# Learned estimates of DFT results for known or invented materials (not first-principles results)

When Bi (0001) in contact with GaN (11−20) (wurtzite structure) is calculated with ML-r2SCAN+rVV10 (remark: this method failed a lab check), the interfacial work of separation is 0.55 J/m².

We ran ML-r2SCAN+rVV10 on the point defect $\mathrm{V_{O}}^{0}$ in Sc$_2$(SeO$_3$)(SeO$_4$)(GeO$_3$) (P2$_1$/c) (O-rich chemical potentials) and found that its E$_f$ is 1.97 eV.

We ran ML-HSE06 with spin–orbit coupling on Hg0.1875Zn0.8125S0.75Te0.25/In0.0625Al0.9375P on GaAs(001) (remark: this method failed a lab check) and found that its CBO (In$_{0.0625}$Al$_{0.9375}$P − Hg$_{0.1875}$Zn$_{0.8125}$S$_{0.75}$Te$_{0.25}$) is 0.07 eV.

We ran ML-r2SCAN+rVV10 on TiAl (101) in contact with B-terminated ZrB$_2$ (0001) (aluminium diboride structure) (remark: this method failed a lab check) and found that its interfacial work of separation is 5.51 J/m².